Machine-learning estimates, not calculations

With ML-predicted r2SCAN+rVV10, we obtain for I4/mmm Th2N2Te(103) on C2/m BaBiO3(111) a work of separation of 1.6 J/m^2. Calculations on cubic NbC (100) on a tetragonal BAsO4 (100) substrate with ML-predicted r2SCAN+rVV10 (remark: this method failed a lab check: work of separation) yield a work of separation of 0.66 J/m^2. With ML-predicted r2SCAN+rVV10, we obtain for tetragonal Hf5Te4 (110) on an orthorhombic Ca2Sn (001) substrate (remark: this method failed a lab check: work of separation) a work of separation of 0.82 J/m^2. Calculations on Fm-3m Pt(111) on Pm-3m CoGa(110) with ML-predicted r2SCAN+rVV10 yield a work of separation of 3.95 J/m^2. Calculations on orthorhombic Ni2Ge (100) on a cubic Mo3Ga (110) substrate with ML-predicted r2SCAN+rVV10 yield a work of separation of 4.16 J/m^2. Calculations on orthorhombic Ru2Si (001) on an orthorhombic NiGe (101) substrate with ML-predicted r2SCAN+rVV10 yield a work of separation of 3.45 J/m^2. Calculations on Sc(0001) on BeAl2O4(100) (olivine structure) with ML-predicted r2SCAN+rVV10 (remark: this method failed a lab check: a work of adhesion's change between two substrates) yield a work of separation of 2.63 J/m^2. With ML-predicted r2SCAN+rVV10, we obtain for R-3m Ti5Al2C3(0001) on Fd-3m SrPd2(110) a work of separation of 3.39 J/m^2. With ML-predicted r2SCAN+rVV10, we obtain for Sn (100) bonded to CaMoO4 (001) (remark: this method failed a lab check: a work of adhesion's change between two substrates) a work of separation of 0.33 J/m^2. With ML-predicted r2SCAN+rVV10, we obtain for tetragonal CuAl2 (101) on a WC-type MoP (0001) substrate a work of separation of 4.13 J/m^2. Calculations on cubic CoSi2 (110) on a trigonal Sb2Te (0001) substrate with ML-predicted r2SCAN+rVV10 yield a work of separation of 1.24 J/m^2. Calculations on cubic V3Sb (111) on a fcc Rh (111) substrate with ML-predicted r2SCAN+rVV10 yield a work of separation of 5.29 J/m^2.